Estimates for ideal, clean interfaces

At the ML-estimated r2SCAN+rVV10 level, a cubic Nb3Sn(100)/orthorhombic ZrSi(111) junction shows a W_sep of 3.09 J/m².